A fitted model's guesses for materials that may not exist:

With ML-r²SCAN+rVV10 with HSE06 band edges, we obtain for α2-Ti₃Al (0001)/rhombohedral NaNO₃ (112̄0) (remark: this method failed a lab check) an Ec − EF at the interface of 1.04 eV.
Calculations on substitutional Li on the Sr site (LiSr) in Sr₆YRhB₆O₁₈ [R3̄] with ML-HSE06 (remark: further charges may be stable) yield an acceptor ionization energy (1−/0) of 0.91 eV.
Calculations on a-Si₃₂.₆Sr₃.₉Sc₂.₃O₃₈.₆N₂₂.₆ with ML-r²SCAN+rVV10 (remark: a learned potential made the glass) yield an E_form of -2.29 eV per atom.
With ML-r²SCAN+rVV10, we obtain for CoZnO₃ [R3̄] an E_f of -1.27 eV per atom.
Calculations on the PbHf₀.₇₅Ti₀.₂₅O₃–Ba₀.₅Sr₀.₅Zr₀.₇₅Sn₀.₂₅O₃ heterointerface, (001) orientation, at the in-plane lattice constant of PbHf₀.₇₅Ti₀.₂₅O₃ with an ML model of a dielectric-dependent hybrid+SOC (remark: this method failed a lab check) yield an electron barrier from PbHf₀.₇₅Ti₀.₂₅O₃ into Ba₀.₅Sr₀.₅Zr₀.₇₅Sn₀.₂₅O₃ of 1.46 eV.
With ML-r²SCAN+rVV10, we obtain for amorphous silicon boron aluminum oxide (Si₀.₅₁B₀.₄₂Al₀.₀₇O₁.₇₅₅) (remark: a learned potential made the glass) an elastic modulus (E) of 45.6 GPa.
With ML-r2SCAN, we obtain for Pd₆LiTe [Fm3̄m] a bulk modulus B0 of 143 GPa.
Calculations on the (1 0 0) face of Mo₂MgSe₇ [P2₁/c] (from the bulk band edges) with ML-HSE06 yield an ionization energy of 5.65 eV.
With ML-r2SCAN, we obtain for amorphous Sn43Zr23In17Al17 oxide (remark: a learned potential made the glass) a dielectric constant κ (static) of 15.5.
Calculations on amorphous Ta54Si46 oxynitride with 35% N with ML-r²SCAN+rVV10 (remark: a learned potential made the glass) yield an elastic modulus (E) of 119 GPa.
Calculations on the AlGaN₂ (0001)–Yb₃Ge₅ interface with ML-r²SCAN with HSE06 band edges (remark: this method failed a lab check) yield an Ec − EF at the interface of 1.62 eV.
Calculations on a film of trigonal MgCl₂ (0001) on MoSi2-type OsAl₂ (101) with ML-r²SCAN+rVV10 with HSE06 band edges yield a hole barrier from MgCl₂ into OsAl₂ of -5.00 eV.
With an ML model of the study of adsorption in HSE06+D4 (starting from r²SCAN+rVV10's structures), we obtain for the (0 1 0) face of molybdenum pentoxide [Pnna] a CO adsorption energy (HSE06+D4) of -0.58 eV.
Calculations on ordered Ba₀.₅Sr₀.₅GeTe₂Se₄ [P2₁/c] with ML-r²SCAN+rVV10 yield a G of 12.3 GPa.
With ML-r²SCAN+rVV10 with HSE06 band edges, we obtain for substitutional Zr on the In site (ZrIn) in ordered CuIn₀.₅Al₀.₅Te₂ [I4̄] (remark: further charges may be stable) a (0/1+) level relative to the valence band maximum of 0.75 eV.
With ML-r²SCAN+rVV10, we obtain for Zr (0001) in contact with CaO (001) (rock salt type) (remark: this method failed a lab check) a work of separation of 1.21 J m⁻².
With ML-HSE06+SOC, we obtain for In0.125Ga0.875As0.625Sb0.375/In0.3125Al0.0625Ga0.625P on GaAs(001) (remark: this method failed a lab check) a hole barrier from In₀.₁₂₅Ga₀.₈₇₅As₀.₆₂₅Sb₀.₃₇₅ into In₀.₃₁₂₅Al₀.₀₆₂₅Ga₀.₆₂₅P of 1.04 eV.
Calculations on the (022̄1) face of Ga₂Te [P3̄m1] with ML-r²SCAN+rVV10 yield a surface energy per unit area of 0.41 J m⁻².
With ML-r²SCAN+rVV10, we obtain for Ni (111) in contact with Ta₂C (011̄1) (anti-CdI2 type) (remark: this method failed a lab check) a work of separation of 4.34 J m⁻².
With ML-r2SCAN, we obtain for the (001) surface of K2MgHfTe4 [P1] an ionization energy of 4.78 eV.
With ML-r²SCAN+rVV10, we obtain for Sr6O3SeS2 [C2/m] (remark: without LO-TO splitting) a highest-frequency Γ mode without LO–TO splitting of 388 cm^-1.
Calculations on Rh solute in Ru at 500 K with ML-r2SCAN yield a grain boundary segregation free energy of -0.19 eV.
With an ML model of a dielectric-dependent hybrid+SOC, we obtain for the β-AlIn₀.₂₅Ga₀.₇₅O₃–β-Ga₂O₃ heterointerface, (010) orientation, at the in-plane lattice constant of β-AlGaO₃ (remark: this method failed a lab check) an electron barrier from β-AlIn₀.₂₅Ga₀.₇₅O₃ into β-Ga₂O₃ of -0.62 eV.
With an ML model of a dielectric-dependent hybrid+SOC, we obtain for Sr0.5Pb0.5SnO3/KTaO3 on LaScO3(001) (remark: this method failed a lab check) a hole barrier from Sr₀.₅Pb₀.₅SnO₃ into KTaO₃ of 0.46 eV.